{"compound": "a-H-B (21 at.% B, balance H)", "method": "ML-r²SCAN", "remark": "a learned potential made the glass; the modulus is about 15% above a fully relaxed glass's", "elastic modulus [GPa]": 79}
{"compound": "amorphous P69B31 oxynitride with 55% N", "method": "ML-r2SCAN+rVV10", "remark": "a learned potential made the glass", "elastic modulus [GPa]": 122}
{"compound": "Co₀.₇₆Y₀.₁Fe₀.₀₇B₀.₀₇ metallic glass", "method": "ML-r²SCAN", "remark": "a learned potential made the glass; the modulus is about 15% above a fully relaxed glass's", "elastic modulus [GPa]": 124}
{"compound": "a-Zn₀.₀₉Ag₀.₀₅Sb₀.₃₃Te₀.₅₃", "method": "ML-r2SCAN+rVV10", "remark": "a learned potential made the glass", "elastic modulus [GPa]": 24.0}
{"compound": "a-Co₀.₄₉B₀.₁₄P₀.₂₄N₀.₁₃", "method": "ML-r²SCAN", "remark": "a learned potential made the glass; the modulus is about 15% above a fully relaxed glass's", "elastic modulus [GPa]": 165}
{"compound": "a-Zn₀.₄₅In₀.₃₈Hf₀.₁₇O₁.₃₆", "method": "ML-r2SCAN+rVV10", "remark": "a learned potential made the glass", "elastic modulus [GPa]": 107}
{"compound": "a-B-Si-N-H (30 at.% Si, 23 at.% N and 10 at.% H, balance B, density 2.179 g/cm³)", "method": "ML-r2SCAN+rVV10", "remark": "a learned potential made the glass", "elastic modulus [GPa]": 135}
{"compound": "a-Ba₀.₆₄Hf₀.₁₇Lu₀.₁₂Ge₀.₀₇O₁.₃", "method": "ML-r2SCAN+rVV10", "remark": "a learned potential made the glass", "elastic modulus [GPa]": 52.5}
{"compound": "a-Ge₀.₁₈Si₀.₁₃Te₀.₂₅S₀.₄₄", "method": "ML-r2SCAN+rVV10", "remark": "a learned potential made the glass", "elastic modulus [GPa]": 17.1}
{"compound": "amorphous Si29Nb27Zr24Hf20 oxide", "method": "ML-r2SCAN+rVV10", "remark": "a learned potential made the glass", "elastic modulus [GPa]": 89}
{"compound": "Co₀.₉₁Zr₀.₀₉ metallic glass", "method": "ML-r²SCAN", "remark": "a learned potential made the glass; the modulus is about 15% above a fully relaxed glass's", "elastic modulus [GPa]": 151}
{"compound": "amorphous Hf56Ti26Ca18 oxide", "method": "ML-r2SCAN+rVV10", "remark": "a learned potential made the glass", "elastic modulus [GPa]": 125}